Surrogate-model predictions

P63/mmc Be(0001) on Fd-3m Mg2GeO4(111) was studied in ML-predicted r²SCAN+rVV10 (remark: this method failed a lab check: work of separation), where its work of separation per unit area equals 2.09 J/m2.
Within ML-predicted r²SCAN+rVV10, Fe₃Al(100) deposited on TaSi₂(0001) is found to have a work of separation per unit area of 4.49 J/m2.